Machine-learning estimates, not calculations

monoclinic ZrO2 [P21/c, #14], interstitial Ni atom next to a Ca-on-Zr substitution by estimated HSE06 hybrid DFT (remark: shallow levels aren't counted) => (0/−1) level relative to the valence band maximum 2.67 eV
rutile TiO2, Re interstitial migration, 3+ charge state by ML-r2SCAN meta-GGA => migration barrier 2.02 eV
ZnO, interstitial Na atom next to an interstitial H atom by estimated HSE06 hybrid DFT => pair binding energy (energy cost of separating the pair) for EF at the VBM -0.33 eV
wurtzite GaN [P63mc], Cl on N's site next to La on Ga's site by estimated HSE06 hybrid DFT => pair binding energy (energy cost of separating the pair) for Cl_N^{+2} + La_Ga^{0} → (Cl_N–La_Ga)^{+2} 0.24 eV
beta-Ga2O3, interstitial Mn atom next to a Ge-on-Ga substitution by ML-HSE06 hybrid DFT (remark: shallow levels aren't counted) => (+4/+3) level relative to the valence band maximum 1.05 eV
cubic BAs, W-on-B substitution next to a Si-on-As substitution by ML-estimated HSE06 hybrid DFT => pair binding energy (energy cost of separating the pair) for neutral defects 2.16 eV
MgO [Fm-3m], Sc on Mg's site next to interstitial H by surrogate HSE06 hybrid DFT => pair binding energy (energy cost of separating the pair) for EF at midgap -0.45 eV
2H-MoS2 [P63/mmc], S on Mo's site next to a vacancy of S by ML-estimated HSE06 hybrid DFT => pair binding energy (energy cost of separating the pair) for EF at the CBM 0.65 eV
rutile GeO2, Mn interstitial migration, 1+ charge state by surrogate r2SCAN meta-GGA => migration barrier 0.75 eV
ordered Hf0.5Zr0.5O2 [Pc, #7], Si-on-Hf substitution next to a Se-on-O substitution, long-range-ordered alloy by surrogate HSE06 hybrid DFT => pair binding energy (energy cost of separating the pair) for Se_O^{0} + Si_Hf^{-1} → (Se_O–Si_Hf)^{-1} 1.16 eV
hexagonal BN, Ta-on-B substitution next to a Be-on-B substitution by ML-predicted HSE06 hybrid DFT => pair binding energy (energy cost of separating the pair) for neutral defects 3.85 eV
GaAs, Ti-on-Ga substitution next to a C-on-As substitution by estimated HSE06 hybrid DFT => pair binding energy (energy cost of separating the pair) for neutral defects 1.05 eV
wurtzite BeO, Sb interstitial migration, 5+ charge state by ML-estimated HSE06 hybrid DFT => migration barrier 4.03 eV
AlN, Ga-on-Al substitution next to a Fe-on-Al substitution by estimated HSE06 hybrid DFT => pair binding energy (energy cost of separating the pair) for Fe_Al^{0} + Ga_Al^{0} → (Fe_Al–Ga_Al)^{0} -0.02 eV
cubic Y2O3, vacancy on the Y sublattice next to a Sc-on-Y substitution by ML-predicted HSE06 hybrid DFT (remark: shallow levels aren't counted) => (+1/0) level relative to the valence band maximum 1.07 eV
Ge, P at a substitutional site next to H at a substitutional site by estimated HSE06 hybrid DFT => pair binding energy (energy cost of separating the pair) for H_Ge^{-3} + P_Ge^{+1} → (H_Ge–P_Ge)^{-2} 0.78 eV
ZnTe, Cr interstitial migration, 1+ charge state by ML-estimated HSE06 hybrid DFT => migration barrier 0.37 eV
α-quartz SiO2 [P3221], Ba on Si's site next to S on O's site by surrogate HSE06 hybrid DFT => pair binding energy (energy cost of separating the pair) for Ba_Si^{-2} + S_O^{0} → (Ba_Si–S_O)^{-2} 0.94 eV
cubic Sc2O3 [Ia-3], F on O's site next to Fe on Sc's site by estimated HSE06 hybrid DFT (remark: shallow levels aren't counted) => (0/−1) level relative to the valence band maximum 5.1 eV
GaP, vacancy on the P sublattice next to a Se-on-P substitution by ML-predicted HSE06 hybrid DFT => pair binding energy (energy cost of separating the pair) for EF at midgap 0.55 eV
YF3 [Pnma], Se migration by the interstitial mechanism, orthorhombic, charge +2 by ML-predicted r2SCAN meta-GGA => migration barrier 1.27 eV
θ-Al2O3, W interstitial migration, 4+ charge state by surrogate r2SCAN meta-GGA => migration barrier 1.79 eV
zinc-blende Si0.5Ge0.5, interstitial O atom next to a N-on-Ge substitution, long-range-ordered alloy by ML-predicted HSE06 hybrid DFT (remark: shallow levels aren't counted) => (+1/0) level's depth below the conduction band minimum 0.77 eV
diamond (C), interstitial N atom next to Be at a substitutional site by ML-HSE06 hybrid DFT => pair binding energy (energy cost of separating the pair) for Be_C^{0} + N_i^{+1} → (Be_C–N_i)^{+1} 4.96 eV
baddeleyite-type HfO2, interstitial Ni atom next to a Sc-on-Hf substitution by estimated HSE06 hybrid DFT (remark: shallow levels aren't counted) => (+1/0) level relative to the valence band maximum 2.53 eV
InP [F-43m], K migration by the vacancy mechanism, zinc-blende, on In's site, paired with a vacancy of In, charge -5 by surrogate r2SCAN meta-GGA => migration barrier 2.04 eV
A-La2O3, interstitial Co atom next to an Y-on-La substitution by ML-estimated HSE06 hybrid DFT => pair binding energy (energy cost of separating the pair) for Y_La^{0} + Co_i^{+1} → (Y_La–Co_i)^{+1} 0.23 eV
4H-SiC, S-on-C substitution next to an O-on-Si substitution by estimated HSE06 hybrid DFT (remark: shallow levels aren't counted) => (0/−1) level's depth below the conduction band minimum 0.38 eV
Au, Au-vacancy-assisted migration of Au-site vanadium by ML-r2SCAN meta-GGA => migration barrier 0.69 eV
zircon-type HfSiO4, Sc interstitial migration, 3+ charge state by ML-predicted HSE06 hybrid DFT => migration barrier 0.76 eV
tetragonal SnO, Ti interstitial migration, 2+ charge state by estimated HSE06 hybrid DFT => migration barrier 1.1 eV
rhombohedral YOF, vanadium interstitial migration, 2+ charge state by ML-predicted r2SCAN meta-GGA => migration barrier 2.06 eV